Estimates, from a fitted model

For each compound: ML-estimated highest phonon frequency [cm⁻¹]; ML-estimated formation enthalpy [eV/atom]; ML-estimated coefficient of thermal conductivity [W m⁻¹ K⁻¹]; ML-estimated linear thermal expansion coefficient [10⁻⁶/K]
SiNiP | 468, -0.43, 15.7, 10
Br6KLaRb2 | 181, -2.1, 0.60, 32
Te₄ZrSn | 218, -0.65, 1.10, 13
NaC8 | 1589, 0.04, 92, 12
AsCoO2 | 741, -1.2, 11.5, 14
Y₃Si₂Ni₂ | 336, -0.79, 4.08, 11
CsTi₂S₂NO₄F₆ (C2/c) | 1325, -2.4, 1.05, 20
La₃OsO₆ | 659, -3.0, 2.69, 8
SrGd2CuO5 (Immm) | 674, -3.0, 2.18, 10
SnI0.646Cl2.584 (P63/mcm) | 317, -1.0, 0.60, 29
Cs₄MgBi₂I₃Br₉ | 221, -1.4, 0.210, 33
Cs₂PdSi₂ | 659, -0.28, 1.17, 25
BaPb₅O₈ | 571, -1.4, 1.09, 16
Eu₂MnCoO₆ | 623, -2.6, 2.97, 10
Ti₃PdN₂O₁₂ | 1408, -1.8, 2.58, 11
P₀.₈B₀.₂ | 805, -0.22, 17.4, 9